Rough figures, taken from calculations and perturbed at random

| Crystal | Space group | Case | Functional | Remark | Result |
|---|---|---|---|---|---|
| monoclinic HfO2 | P21/c | Nb_Hf-F_i complex | approximate HSE06 | Nb_Hf–F_i can rearrange into a lower defect | location of ε(-1/-2) above the valence band edge 4.5 eV |
| 4H-SiC | - | interstitial O atom immediately neighbouring the N_i defect | approximate HSE06 | N_i–O_i can rearrange into a lower defect; the host may rearrange around N_i–O_i(+1) | transition level above valence band (+1/-1) 1.66 eV |